Estimates for ideal, clean interfaces

[estimated r2SCAN+rVV10] magnesium diboride (0001) (P6/mmm) covered by LaRu2(111) (Fd-3m): work of separation (WoS) = 4.6 J m-2
[estimated r2SCAN+rVV10] cesium germanium iodide (11-20) (R3m) covered by barium stannate (110) (Pm-3m): work of separation (WoS) = 0.4 J m-2
[estimated r2SCAN+rVV10] strontium uranate (01-12) (R-3m) covered by gallium nitride (10-10) (P63mc): work of separation (WoS) = 1.1 J m-2
[estimated r2SCAN+rVV10] nickel(100) (Fm-3m) covered by Pd2Ge(11-21) (P-62m): work of separation (WoS) = 3.7 J m-2